Within ML-hybrid DFT (HSE06), a nitrogen substitutional on oxygen (N_O) in titanite-type AlCaSiO4F (remark: further charges may be stable) is found to have a (0/1-) CTL above the VBM of 2.79 eV.
A nitrogen substitutional on sulfur (N_S) in BS2 in P21/c was studied in ML-hybrid DFT (HSE06) (remark: further charges may be stable), where its (0/1-) CTL above the VBM equals 1.12 eV.
Within ML-r2SCAN with HSE06 band edges, the phosphorus vacancy (V_P) in ordered BeGeAs0.5P1.5 in C2 (remark: further charges may be stable) is found to have a (0/1-) CTL above the VBM of 0.96 eV.
A native fluorine interstitial (F_i) in LiBaSeF in P4/nmm was studied in ML-r2SCAN with HSE06 band edges (remark: further charges may be stable), where its (0/1-) CTL above the VBM equals 0.95 eV.
Within ML-r2SCAN with HSE06 band edges, a palladium substitutional on selenium (Pd_Se) in VCu3Se4 in P-43m (remark: further charges may be stable) is found to have a (0/1-) CTL above the VBM of 0.97 eV.
Within ML-hybrid DFT (HSE06), a magnesium substitutional on aluminum (Mg_Al) in orthorhombic AlAgO2 (remark: further charges may be stable) is found to have a (0/1-) CTL above the VBM of 0.70 eV.
Within ML-r2SCAN+rVV10 with HSE06 band edges, the zinc vacancy (V_Zn) in Fe5Zn5Te5P2Se3 in Pm (remark: further charges may be stable) is found to have a (0/1-) CTL above the VBM of 0.37 eV.
C on Sb's site in Na4In3Ga3Sb6P2 in P-1 was studied in ML-hybrid DFT (HSE06) (remark: further charges may be stable), where its (0/1-) CTL above the VBM equals 0.03 eV.